Neural-network predictions

Calculations on orthorhombic La2Cs3Br9 in Pcca with ML-r²SCAN+U+rVV10 yield a vibrational free energy (600 K) of -277 meV/atom.
With ML-r2SCAN, we obtain for monoclinic Ir2Cs3TeS12 in P21/m a volume of 28 Å³/atom.